crystal & space group & system & theory & result \\
\hline
rhombohedral BaMgP$_2$O$_7$ & R$\bar{3}$, No. 148 & - & ML-DFT (r2SCAN) & mean phonon frequency 486 cm-1 \\
trigonal Mo$_2$Ir$_2$H$_3$ & P$\bar{3}$m1, No. 164 & - & ML-DFT (r2SCAN) & density 14.5 g/cm³ \\
trigonal Mg$_2$Ga$_2$Te$_2$S$_3$ & P$\bar{3}$m1, No. 164 & - & ML-r2SCAN+rVV10 & hole mass (along c) 4.2 m_e \\
monoclinic Nd$_2$NiTiO$_6$ & P2$_1$/c, No. 14 & at 300 K & ML-DFT (r2SCAN) & isochoric heat capacity 2.78 MJ/(m³ K) \\
rhombohedral Ba$_2$W$_6$S$_{11}$ & R$\bar{3}$c, No. 167 & - & ML-r2SCAN shifted to the HSE06 gap & estimated onset above band gap 0.148 eV \\
hexagonal TaMn$_6$Si$_6$ & P6/mmm, No. 191 & - & ML-DFT (r2SCAN) & resistivity times mean free path along best axis 26.1 ×10⁻¹⁶ Ω m² \\
orthorhombic Ba$_6$Ti$_3$Te$_2$O$_{18}$ & Imm2, No. 44 & - & ML-DFT (r2SCAN) & estimated least direct gap slope with log volume -2.20 eV \\
monoclinic CsFePd$_3$O$_8$ & Cm, No. 8 & - & ML-DFT (r2SCAN) & distance to the next conduction band of its spin 0.06 eV \\